Machine-learning estimates, not calculations

According to ML-estimated HSE06, an extra, interstitial carbon atom beside substitutional silicon on the gallium sublattice in ZB GaAs has a binding energy with the Fermi level at the valence band's top of 0.18 eV.
According to ML-HSE06, titanium replacing a hafnium atom paired with a hydrogen atom at an interstitial site in monoclinic HfO2 has a fixed-charge binding energy (q = 0) of 0.57 eV.
At the surrogate HSE06 level, the nearest-neighbour configuration of an empty Ti lattice site and Fe at a site normally held by Ti in tetragonal SrTiO3 shows a charge-neutral pair binding energy of 0.19 eV.
At the ML-HSE06 level, the Hf_Si-Na_i complex in β-Si3N4 shows a binding energy of the -1 complex of 1.7 eV.